Values estimated by a neural network (not simulated directly):

Rb2AuCl5 (space group I4mm)
functional: ML-r2SCAN+SOC
conduction-band spin splitting: 0 meV

BiCrO4Cl (space group C2/m)
functional: ML-r2SCAN+SOC
conduction-band spin splitting: 0 meV

Rb2NbO3F (space group I4mm)
functional: ML-r2SCAN+SOC
conduction-band spin splitting: 0 meV

CaMgAsH (space group P3m1)
functional: ML-r2SCAN+SOC
conduction-band spin splitting: 0 meV

Zr2Br3Cl3 (space group Amm2)
functional: ML-r2SCAN+SOC
conduction-band spin splitting: 0 meV

KRbS3 (space group Cmc21)
functional: ML-r2SCAN+SOC
conduction-band spin splitting: 0 meV

Zn5Te4S (space group Imm2)
functional: ML-r2SCAN+SOC
conduction-band spin splitting: 0 meV

C9H17VO2 (space group P-1)
functional: ML-r2SCAN+SOC
conduction-band spin splitting: 0 meV

C4H6Li2Mo4N6O13 (space group P-1)
functional: ML-r2SCAN+SOC
conduction-band spin splitting: 0 meV

GeSeS3 (space group C2/c)
functional: ML-r2SCAN+SOC
conduction-band spin splitting: 0 meV

CsInF6 (space group R-3)
functional: ML-r2SCAN+SOC
conduction-band spin splitting: 0 meV

calcium bromide chloride (space group Pnma)
functional: ML-r2SCAN+SOC
conduction-band spin splitting: 0 meV

LiAgTiF6 (space group P-31c)
functional: ML-r2SCAN+SOC
conduction-band spin splitting: 0 meV

Na3Mg2PaS6 (space group C2/m)
functional: ML-r2SCAN+SOC
conduction-band spin splitting: 0 meV

Y2Mg6Pa3SbO24 (space group P21/m)
functional: ML-r2SCAN+SOC
conduction-band spin splitting: 0 meV

Na2Ba2TeO2S4 (space group P-1)
functional: ML-r2SCAN+SOC
conduction-band spin splitting: 0 meV